Surrogate-model predictions

1. α-Al2O3, Cl-on-O substitution next to an As-on-Al substitution (Cl(O)–As(Al)): surrogate HSE (remark: shallow levels aren't counted) transition level below conduction band (+3/+2) 4.87 eV
2. wurtzite AlN (space group P6_3mc), interstitial H atom next to a Ga-on-N substitution (H(i)–Ga(N)): estimated HSE (remark: shallow levels aren't counted) transition level above valence band (+1/0) 2.75 eV
3. tetragonal ordered In0.5Ga0.5As (space group P-4m2), diffusion of As-site F via As vacancies, ordered zinc-blende, q=+1: ML-estimated r²SCAN migration barrier 2.29 eV
4. ferroelectric orthorhombic HfO2, Sr-on-Hf substitution next to a Nb-on-Hf substitution (Sr(Hf)–Nb(Hf)): ML-HSE binding energy (positive if they attract) (Nb_Hf(+1) + Sr_Hf(0) → Nb_Hf–Sr_Hf(+1)) 0.36 eV
5. tetragonal SrTiO3 (space group I4/mcm), diffusion of interstitial As, tetragonal, q=-1: ML-r²SCAN migration barrier 1.06 eV
6. cubic CaF2, P-on-F substitution next to a C-on-Ca substitution (P(F)–C(Ca)): estimated HSE binding energy (positive if they attract) (C_Ca(+2) + P_F(+2) → C_Ca–P_F(+4)) 2.26 eV
7. anatase TiO2, interstitial Cr atom next to a Mg-on-Ti substitution (Cr(i)–Mg(Ti)): ML-predicted HSE binding energy (positive if they attract) (Fermi level at the conduction band's bottom) 0.42 eV
8. diamond-cubic Ge, interstitial N atom next to substitutional S (N(i)–S(Ge)): ML-estimated HSE (remark: shallow levels aren't counted) transition level above valence band (+1/0) 0.54 eV
9. bixbyite In2O3 (space group Ia-3), Hf on In's site next to Sc on In's site: surrogate HSE binding energy (positive if they attract) (Fermi level at the conduction band's bottom) 0.08 eV
10. wurtzite GaN (space group P6_3mc), W-on-Ga substitution next to a Fe-on-Ga substitution (W(Ga)–Fe(Ga)): surrogate HSE binding energy (positive if they attract) (between neutral defects) 0.89 eV
11. beta-Ga2O3 (space group C2/m), Mo-on-Ga substitution next to a C-on-O substitution (Mo(Ga)–C(O)): ML-predicted HSE (remark: shallow levels aren't counted) transition level above valence band (+1/0) 2.9 eV
12. 4H-SiC (space group P63mc), interstitial F next to interstitial N: ML-HSE binding energy (positive if they attract) (Fermi level at the valence band's top) 1.58 eV
13. cubic GaAs, interstitial F atom next to a Mo-on-Ga substitution (F(i)–Mo(Ga)): ML-HSE (remark: shallow levels aren't counted) transition level below conduction band (0/-1) 0.29 eV
14. rhombohedral YOF (space group R-3m), diffusion of interstitial La, rhombohedral, q=+3: ML-r²SCAN migration barrier 2.33 eV
15. rhombohedral LaAlO3 (space group R-3c), Sb on Al's site next to a vacancy of La: ML-predicted HSE binding energy (positive if they attract) (Sb_Al(+2) + v_La(-3) → Sb_Al–v_La(-1)) 1.2 eV
16. low quartz (SiO2), interstitial Na atom next to a Be-on-Si substitution (Na(i)–Be(Si)): ML-HSE binding energy (positive if they attract) (Fermi level at the valence band's top) 0.31 eV